Surrogate-model predictions

D8m pentavanadium trisilicide (110)/cubic cadmium telluride (110) interface; estimated r2SCAN+rVV10 (remark: this method failed a lab check: work of separation); W_sep 1.96 J m-2
P63/mmc Ti(10-10) on R-3m Bi(01-15); estimated r2SCAN+rVV10; W_sep 2.39 J m-2
tantalum nitride (101̄1) (P6̄m2)/zircon-type zirconium silicate (110) interface; estimated r2SCAN+rVV10 (remark: this method failed a lab check: work of separation); W_sep 2.16 J m-2
trigonal Ti₃O(101̄0)/tetragonal Nb₅Se₄(100) interface; estimated r2SCAN+rVV10; W_sep 2.06 J m-2
hexagonal niobium diboride (101̄1)/cubic Ni₃Ge(111) interface; estimated r2SCAN+rVV10; W_sep 3.57 J m-2
face-centered cubic silver(110)/cubic cadmium selenide (111)A interface; estimated r2SCAN+rVV10 (remark: this method failed a lab check: work of separation); W_sep 0.97 J m-2
hexagonal SrIn₂P₂(0001)/hexagonal yttrium fluorosulfide (0001) interface; estimated r2SCAN+rVV10; W_sep 0.8 J m-2
cubic calcium(100)/CsCl-type TbMg(100) interface; estimated r2SCAN+rVV10; W_sep 1.67 J m-2